According to ML-DFT (r2SCAN), Sc2Mg3Cu3 (Pmmm) has an Im ε_inter at ħω = 0.75 eV of 44.1.

According to ML-DFT (r2SCAN), the Zn-Ga-Co-Ru compound Zn12Ga2Co14Ru7 (I4/mmm, #139) has an Im ε_inter at ħω = 0.75 eV of 48.4.

At the ML-DFT (r2SCAN) level, the Sr-Y-Sn compound SrY2Sn9 (P4/mmm, #123) shows an Im ε_inter at ħω = 0.75 eV of 73.

According to ML-DFT (r2SCAN), V2Co3Ir3 (P-6m2) has an Im ε_inter at ħω = 0.75 eV of 45.5.

According to ML-DFT (r2SCAN), LaY2MnGa10Co5 (Pmmn, #59) has an Im ε_inter at ħω = 0.75 eV of 40.1.

According to ML-DFT (r2SCAN), the Sr-Zr-Cu compound SrZrCu (Cmcm, #63) has an Im ε_inter at ħω = 0.75 eV of 32.6.

At the ML-DFT (r2SCAN) level, the Mg-Rh-Al compound MgRh2Al (P4/mmm, #123) shows an Im ε_inter at ħω = 0.75 eV of 18.5.

According to ML-DFT (r2SCAN), NiSb4Mo3As4 (Pmn21) has an Im ε_inter at ħω = 0.75 eV of 15.5.

At the ML-DFT (r2SCAN) level, NiRuSi (P-6) shows an Im ε_inter at ħω = 0.75 eV of 50.6.

According to ML-DFT (r2SCAN), the Ti-V-Pt compound Ti2VPt (P4_2/mmc, #131) has an Im ε_inter at ħω = 0.75 eV of 68.

At the ML-DFT (r2SCAN) level, Cu18Ir3Pd2Ru (Pmmn) shows an Im ε_inter at ħω = 0.75 eV of 64.

At the ML-DFT (r2SCAN) level, the Zr-In-Zn compound Zr2InZn (P4/mmm, #123) shows an Im ε_inter at ħω = 0.75 eV of 37.7.

At the ML-DFT (r2SCAN) level, Ta4Ti2C3S3 (P63/mmc) shows an Im ε_inter at ħω = 0.75 eV of 58.

According to ML-DFT (r2SCAN), the Ta-Ni-Pd compound Ta2Ni3Pd2 (C2/m, #12) has an Im ε_inter at ħω = 0.75 eV of 33.6.

At the ML-DFT (r2SCAN) level, Ti3Ba (Pm-3n) shows an Im ε_inter at ħω = 0.75 eV of 45.8.

At the ML-DFT (r2SCAN) level, Ti2Cu5AgPd2Pt2 (Pmmm, #47) shows an Im ε_inter at ħω = 0.75 eV of 36.1.

According to ML-DFT (r2SCAN), the Ag-Ru-Rh-Pd compound AgRuRhPd (Pmmm, #47) has an Im ε_inter at ħω = 0.75 eV of 111.

According to ML-DFT (r2SCAN), the Ti-Fe-Ru-Pd compound TiFeRuPd (F-43m, #216) has an Im ε_inter at ħω = 0.75 eV of 46.4.

At the ML-DFT (r2SCAN) level, PtAuZn4 (C2/m) shows an Im ε_inter at ħω = 0.75 eV of 40.6.

According to ML-DFT (r2SCAN), Rh3Si2In8 (Cmmm, #65) has an Im ε_inter at ħω = 0.75 eV of 47.1.

According to ML-DFT (r2SCAN), La2Ni3Ge2 (lanthanum nickel germanide) (R3m, #160) has an Im ε_inter at ħω = 0.75 eV of 37.8.

At the ML-DFT (r2SCAN) level, Sc4Pd3Ge2 (C2/m) shows an Im ε_inter at ħω = 0.75 eV of 39.4.

At the ML-DFT (r2SCAN) level, the Rh-Cu-Ga compound Rh2CuGa (Fm-3m, #225) shows an Im ε_inter at ħω = 0.75 eV of 25.7.

According to ML-DFT (r2SCAN), the Sn-Pt-Al compound Sn2Pt2Al (P4/mbm, #127) has an Im ε_inter at ħω = 0.75 eV of 43.1.